crystal	theory	remark	Young's modulus [GPa]
Cu46Zr36Au10B8 glass	ML-r²SCAN	a learned potential made the glass; the modulus is about 15% above a fully relaxed glass's	90